Machine-learning estimates, not calculations

compound & space group & system & theory & remark & result \\
\hline
2H-aluminum nitride & - & Nb–Al defect pair (Nb_Al–Al_N) & ML-predicted HSE06 hybrid DFT & shallow levels aren't counted & acceptor ionization energy (0/-1) 4.5 eV \\
2H-MoS2 & P63/mmc & Mn on Mo's site next to Sc on Mo's site & ML-HSE06 hybrid DFT & - & pairing energy for (Mn_Mo-Sc_Mo)^{-2} from Mn_Mo^{0} + Sc_Mo^{-2} (positive means attraction) 0.17 eV \\
ordered Hf0.5Zr0.5O2 & Pc, No. 7 & W–Lu defect pair (W_Hf–Lu_Zr), modeled as an ordered alloy & ML-HSE06 hybrid DFT & - & pairing energy for (Lu_Zr-W_Hf)^{0} from Lu_Zr^{-1} + W_Hf^{+1} (positive means attraction) 0.32 eV \\
theta-Al2O3 & C2/m & C on O's site next to Sr on Al's site & ML-HSE06 hybrid DFT & - & pairing energy for (C_O-Sr_Al)^{-3} from C_O^{-2} + Sr_Al^{-1} (positive means attraction) -0.94 eV \\